Values estimated by a neural network for known or invented materials

compound & symmetry & theory & predicted band gap [eV] \\
\hline
LiMgTiSbO6 & R3 & ML-HSE06 hybrid DFT & 4.96 \\
orthorhombic VLa$_3$SrO$_8$ & No. 63 & ML-HSE06 hybrid DFT & 4.19 \\
trigonal InMgBiO$_6$ & No. 163 & ML-HSE06 hybrid DFT & 2.08 \\
rhombohedral BeRb$_2$GeF$_6$ & No. 160 & ML-HSE06 hybrid DFT & 6.28 \\